None of the values below was calculated or measured; each is a machine-learned estimate of what the named method would yield. Some random noise has been added.

Here the segregation energy per atom (most stable interface position minus a position inside the semiconductor) for an interstitial Ag atom at the interface of Si (100) with an overlayer of a-In0.9P0.1O1.6 (remark: an idealized interface; a learned potential made the glass) is given by ML-r2SCAN as about -1.3 eV.
With the ML-r2SCAN functional, the bulk-to-interface segregation energy for Na at an interstitial site located at the Si3Ge (001)/a-Sc2O3 boundary (remark: an idealized interface; a learned potential made the glass) works out to -2.96 eV.
In ML-HSE06, the complex binding energy for neutral defects (energy released on pairing) associated with interstitial Nb next to interstitial Ti in zinc-blende CdTe (F-43m) is 2.6 eV.
Estimated interface segregation energy (referenced to the dopant inside the semiconductor, negative if the best interface site attracts it) for an interface between Cd and Si (110) containing the Be-on-Si substitution (remark: an idealized interface) (ML-r2SCAN): -1.0 eV.
The relaxed adhesion energy (work per area to split the interface, minimized over which surface keeps the impurity) for the NiAl (110)/Mn5Si3-type Ti5Si3 (10-10) interface after the addition of an amount of N equivalent to 0.42 ML (remark: this method has passed no lab check, and failed one on pairs that react), according to ML-r2SCAN+rVV10, is about 3.01 J/m2.
With ML-HSE06, the interstitial trapping energy for diamond cubic Si (Fd-3m) containing an extra Sc atom between lattice sites attached to a vacancy with three Mg on neighbouring lattice sites (remark: all defects neutral) is 2.51 eV.
With ML-r2SCAN, the segregation energy per atom (most stable interface position minus a position inside the semiconductor) for the VGe2/SiGe (100) heterointerface hosting a substitutional S atom (remark: an idealized interface) is -1.8 eV.
Our ML-HSE06 estimate of the binding energy Eb (positive if bound) for neutral defects for a palladium interstitial paired with tin at a substitutional site in silicon-I is 0.24 eV.
The ML-HSE06 interstitial trapping energy for the dopant-decorated vacancy Te3V in diamond cubic Si (Fd-3m) after capturing one O atom in an interstitial position (remark: all defects neutral) is about 0.8 eV.
Applied to one Cu atom in an interstitial position at the Ti3Pt5/Si (110) interface (remark: an idealized interface), ML-r2SCAN gives the segregation energy (negative when the best interface site is more stable than a site inside the semiconductor) as -1.38 eV.
Here the E_bind for neutral defects (energy cost of separating the pair) for interstitial Ag next to interstitial Zr in theta-Al2O3 (C2/m) is given by ML-HSE06 as about -0.1 eV.
Density functional theory with ML-r2SCAN+rVV10 puts the relaxed work of separation (impurity left on the energetically preferred surface) for the W (110)/molybdenum disilicide-type WSi2 (110) boundary decorated with a sheet density of 1.3e15 N atoms per cm² (remark: this method has passed no lab check, and failed one on pairs that react) at about 2.5 J/m2.
In ML-r2SCAN, the segregation energy (energy change on moving the dopant from inside the semiconductor to its most stable interface site) associated with N at an interstitial site at the buried interface of Fe-covered Ge (110) (remark: an idealized interface) is -2.68 eV.
We consider a single Mg atom replacing Si at the interface that Si (110) forms with Al (remark: an idealized interface), for which the ML-r2SCAN dopant segregation energy (best interface site relative to the semiconductor interior, negative if the interface is preferred) is about -2.3 eV.
What does ML-HSE06 give for the binding energy of the complex (neutral defects, isolated defects minus complex) of the Al–W complex (Al_Si–W_i) in zinc-blende SiGe (chemically ordered alloy)? 1.71 eV.
For Ni on Ti's site next to interstitial Na in tetragonal SrTiO3 (I4/mcm), we find the ML-HSE06 complex binding energy (energy cost of separating the pair) for neutral pair from neutral constituents to be 3.1 eV.
